| formula | functional | remark | conduction band discontinuity ΔEc (positive if higher in the insulator) [eV] |
|---|---|---|---|
| a-Sm0.9Nb0.1O1.6–GaP interface | ML-r²SCAN with hybrid band edges | a learned potential made the glass; this method failed a lab check; 4f levels left out | 1.10 |
| a-Si0.8Hf0.2O1.45N0.36–single-layer MoTe2 interface | ML-r²SCAN with hybrid band edges | a learned potential made the glass; this method failed a lab check | 1.97 |
| amorphous Tm0.8Hf0.2O1.6 on monolayer MoS2 | ML-r²SCAN with hybrid band edges | a learned potential made the glass; this method failed a lab check; 4f levels left out | 3.26 |
| a-Sr0.6P0.4O1.6–4H-SiC interface | ML-r²SCAN with hybrid band edges | a learned potential made the glass; this method failed a lab check | 1.67 |
| a-Al0.7Sr0.3O1.35–4H-SiC interface | ML-r²SCAN with hybrid band edges | a learned potential made the glass; this method failed a lab check | 0.79 |
| a-Ga0.7Zr0.3O1.65–4H-SiC interface | ML-r²SCAN with hybrid band edges | a learned potential made the glass; this method failed a lab check | -0.29 |
| amorphous Ga0.9N0.1O1.6 on GaSb | ML-r²SCAN with hybrid band edges | a learned potential made the glass; this method failed a lab check | 0.18 |
| a-Hf0.7Y0.3O1.85–Si interface | ML-r²SCAN with hybrid band edges | a learned potential made the glass; this method failed a lab check | 1.60 |
| amorphous Dy0.6B0.4O1.5 on SiGe | ML-r²SCAN with hybrid band edges | a learned potential made the glass; this method failed a lab check; 4f levels left out | 2.61 |
| a-Lu0.8Ta0.2O1.7–GaN interface | ML-r²SCAN with hybrid band edges | a learned potential made the glass; this method failed a lab check | 1.62 |
| a-Ga0.6Dy0.4O1.5–Si interface | ML-r²SCAN with hybrid band edges | a learned potential made the glass; this method failed a lab check; 4f levels left out | 0.46 |
| a-Ge0.6Sc0.4O1.8–4H-SiC interface | ML-r²SCAN with hybrid band edges | a learned potential made the glass; this method failed a lab check | 0.35 |